Surrogate-model predictions

Crystal  Theory  Remark  Ideal work of separation (W_sep) [J/m2]
MoC (112̄0) [P6̄m2] on a SrGeTeO₆ (0001) [P312] substrate  ML-r²SCAN+rVV10  this method failed a lab check: work of separation  0.95